# Machine-learning estimates for known or invented materials (not first-principles results)

According to ML-r2SCAN with HSE06 band edges, Ti3SiC2/3C-SiC(100) (remark: this method failed a lab check) has an electron barrier of 0.18 eV.
At the ML-r²SCAN level, the Ti3Ru/a-SiO2 interface (remark: a learned potential made the glass) shows a unrelaxed work of separation of 3.02 J/m².
At the ML-r2SCAN+rVV10 level, the Ni(100)/ML α-In2Se3 (octahedral In down) contact shows a unrelaxed work of separation of 4.27 J/m².
At the ML-r2SCAN+rVV10 with HSE06 band edges level, lithium niobate-structured LiTaO3(10−10) with a V(110) overlayer shows an electron barrier of 0.76 eV.
According to ML-r2SCAN+U, the (101) facet of orthorhombic CrMgO4Rh (space group Imma) has a surface energy of 1.89 J/m2.
At the ML-r²SCAN level, orthorhombic Li5N3Ti (space group Imm2) shows a hole mass of 1.52 m_e.
According to ML-r²SCAN, the Al–Sc antisite pair in hexagonal AlO2Sc (space group P6_3/mmc) (charge: 0) has an energy to exchange two nearby atoms of 2.75 eV.
At the ML-r²SCAN level, the Y impurity in Cu at T = 700 K shows a free energy of segregation to grain boundaries of -1.42 eV.
At the ML-r²SCAN level, the (110) facet of cubic O6Sr2TiZr (space group Fm-3m) (from the bulk band edges) shows an ionization energy of 6.44 eV.
At the ML-HSE level, the (110) facet of orthorhombic Mn3S4Se2 (space group Pbca) (from the bulk band edges) shows an ionization energy of 5.85 eV.
At the ML-r²SCAN level, hexagonal Al6La17Pt4Zn13 (space group P6_3mc) shows a bulk modulus of 60 GPa.
According to ML-RPBE, the (110) facet of tetragonal Cr2O6S (space group P4_2/mnm) has an adsorption energy of CO by RPBE of -0.91 eV.
According to ML-r²SCAN, NaAgAsPF12 (space group P-1) has a shear modulus of 6.3 GPa.
According to ML-r2SCAN+rVV10, a neutral missing Ag atom (v_{Ag}) in triclinic Ag2As4Cu2Mg7Tl (space group P1) (Ag-rich conditions) has a formation energy of 0.27 eV.
According to ML-HSE, the (100) facet of zincblende silver monobromide (from the bulk band edges) has an ionization energy of 6.93 eV.
At the ML-r2SCAN+rVV10 with HSE06 band edges level, the Ga(010)/ML GaS contact (remark: this method failed a lab check) shows an electron barrier of 0.88 eV.
According to ML-r²SCAN, the a-SiO2/a-HfO2 heterostructure with a ternary oxide interlayer of 50 cation% Sc and 50 cation% Zr (remark: a learned potential made the glass; this method failed a lab check; the HfO2 is largely crystalline) has a threshold shift of -0.088 V.
At the ML model of a dielectric-dependent hybrid with spin–orbit coupling level, the LaGaO3–Ca0.5Pb0.5Sn0.5Ti0.5O3 heterointerface (substrate: PrScO3(001)) (remark: this method failed a lab check) shows an electron barrier from the first layer into the second of -1.01 eV.
According to ML-r2SCAN+rVV10, fluorite-structured BaF2(110) with a Cd(0001) overlayer (remark: this method failed a lab check) has a work of separation of 0.36 J/m².
According to ML-r²SCAN, Sb3Ta on amorphous ZrO2 (remark: a learned potential made the glass) has a unrelaxed work of separation of 0.37 J/m².
At the ML-r2SCAN+rVV10 on a learned potential's paths level, Al diffusion via vacancies in tetragonal ordered AlP0.5As0.5 (space group P-4m2) (ion charge: 3, path: the easiest) shows a migration barrier of 1.60 eV.
According to ML-HSE, H in an interstitial position (H_{i}) in tetragonal CdRb2Se4Sn (space group I-42m) (remark: further charges may be stable) has a transition level above valence band (+1/0) of 1.80 eV.
According to ML-r2SCAN+rVV10, Cu(111) on PdSi(011) (MnP structure) (remark: this method failed a lab check) has a work of separation of 2.83 J/m².
At the ML-r2SCAN+rVV10 level, Sr(001) on Hf-ended SrHfO3(010) (orthorhombic perovskite structure) (remark: this method failed a lab check) shows a work of separation of 1.44 J/m².